| compound | space group | method | remark | result |
|---|---|---|---|---|
| orthorhombic Ba1 Hf1 Pd1 Se3 | Cmcm, no. 63 | ML-r2SCAN+rVV10 | - | effective mass of electrons 0.7 m_e |
| tetragonal Bi2 Ni1 Pd1 Sr1 | P4/nmm, no. 129 | ML-r2SCAN+rVV10 | - | formation energy per atom -0.5 eV per atom |
| orthorhombic Ag8 Ge1 Te6 | Pmn2_1, no. 31 | ML-r2SCAN meta-GGA | - | shear elastic modulus 12 GPa |
| amorphous Zr88Cu12 (2.062 g/cc) | - | ML-r2SCAN+rVV10 | a learned potential made the glass | Young's modulus (Y) 66 GPa |